According to ML-r2SCAN+rVV10 with HSE06 band edges, As(0001) (R-3m) on BiInO3(110) (Pna2_1), lattice match 2 (remark: this method failed a lab check) has an electron barrier of 1.48 eV.
According to ML-r2SCAN+rVV10 with HSE06 band edges, Nb(100) (Im-3m) on FeSe2(101) (Pnnm) (remark: this method failed a lab check) has an electron barrier of 1.06 eV.
According to ML-r2SCAN+rVV10 with HSE06 band edges, TiIr3(100) (Pm-3m) on GaF3(0001) (R-3c) (remark: this method failed a lab check) has an electron barrier of 1.78 eV.
According to ML-r2SCAN+rVV10 with HSE06 band edges, TiSi2(010) (Cmcm) on BN(110) (F-43m) (remark: this method failed a lab check) has an electron barrier of 2.88 eV.
According to ML-r2SCAN+rVV10 with HSE06 band edges, Fe2B(001) (I4/mcm) on HfO2(111) (Fm-3m) (remark: this method failed a lab check) has an electron barrier of 1.91 eV.
At the ML-r2SCAN+rVV10 with HSE06 band edges level, V2GaC(0001) (P6_3/mmc) on Lu2WO6(001) (P2/c) (remark: this method failed a lab check) shows an electron barrier of 0.74 eV.
According to ML-r2SCAN+rVV10 with HSE06 band edges, Ta2Se3(10-1) (P2_1/m) on LaBr3(10-10) (P6_3/m) (remark: this method failed a lab check) has an electron barrier of 1.42 eV.
According to ML-r2SCAN+rVV10 with HSE06 band edges, Ag(111) (Fm-3m) on AlP(110) (F-43m) (remark: this method failed a lab check) has an electron barrier of 0.83 eV.